Calculated results with some random noise added

Q: What does approximate HSE06 give for the nearest-neighbour configuration of substitutional Al on the Hf site and La occupying one Zr site in HfZrO4 (space group Pc) (an ordered alloy) (remark: Al_Hf–La_Zr(0) can rearrange into a lower defect; the host may rearrange around Al_Hf–La_Zr(0); Al_Hf–La_Zr can rearrange into a lower defect)?
A: The E_B (neutral) is 1.36 eV.